A fitted model's guesses for real and hypothetical materials (not simulated directly):

[ML-r2SCAN+rVV10 shifted to the HSE06 gap] lithium sodium cerium chloride (LiNaCeCl₆) (No. 163): refractive index at 589 nm (across c) = 1.90
[ML-r2SCAN shifted to the HSE06 gap] zinc magnesium selenide (ZnMgSe₂) (No. 160): refractive index at 589 nm (across c) = 2.39
[ML-r2SCAN+U+rVV10 shifted to the HSE06 gap] sodium tin vanadium chloride (NaSnVCl₆) (No. 149): refractive index at 589 nm (across c) = 1.95
[ML-r2SCAN shifted to the HSE06 gap] Sr₂CsSb₃S₁₀ (No. 123): refractive index at 589 nm (across c) = 2.66
[ML-r2SCAN shifted to the HSE06 gap] Fr₂CdSe₂O₆ (No. 166): refractive index at 589 nm (across c) = 1.90
[ML-r2SCAN+rVV10 shifted to the HSE06 gap] lithium ytterbium chloride (Li₃YbCl₆) (No. 146): refractive index at 589 nm (across c) = 1.72
[ML-r2SCAN+rVV10 shifted to the HSE06 gap] rubidium sodium magnesium antimonide (RbNaMg₂Sb₂) (No. 99): refractive index at 589 nm (across c) = 3.34
[ML-r2SCAN shifted to the HSE06 gap] gold vanadium oxide (AuVO₄) (No. 141): refractive index at 589 nm (across c) = 2.37
[ML-r2SCAN shifted to the HSE06 gap + SOC] SrBi2SnO6 (R3): refractive index at 589 nm (across c) = 2.41
[ML-r2SCAN shifted to the HSE06 gap] Ac2MnZnP2O2 (P-4m2): refractive index at 589 nm (across c) = 3.27
[ML-r2SCAN+U shifted to the HSE06 gap] silver manganese fluoride (AgMnF₄) (No. 109): refractive index at 589 nm (across c) = 1.88
[ML-r2SCAN shifted to the HSE06 gap] CaCrTeO6 (P312): refractive index at 589 nm (across c) = 2.16